Estimates, from a fitted model

# ML-estimated Debye temperature θ_D [K]
La$_{0.53}$Dy$_{0.47}$ | 150
Sr$_{1.21}$Ba$_{0.79}$CoO$_{2}$Cu$_{2}$S$_{2}$ | 270
Ir$_{3}$AgTiRb | 200
CuAgZn$_{2}$ | 250
Lu$_{1.9}$Tb$_{0.1}$Ni$_{2}$In | 240
Pb$_{3}$NiO | 150
Ag$_{2.1}$Se$_{0.8}$As$_{0.2}$ (Fm-3m, #225) | 150
Pb$_{0.5}$Ge$_{0.3}$Se$_{0.7}$Te$_{0.5}$ (Fm-3m, #225) | 150
Ag$_{2}$CdCl$_{4}$ (I-4, #82) | 130
GaCrF$_{6}$ | 460
Yb$_{4}$Sb$_{6}$Pd$_{7}$ | 190
TaTiFe | 340
Sr7As6H4O24 | 370
Au$_{3}$La$_{5}$ | 140
Na$_{2}$Ba$_{3}$As$_{3}$ | 210
SrCo13 | 390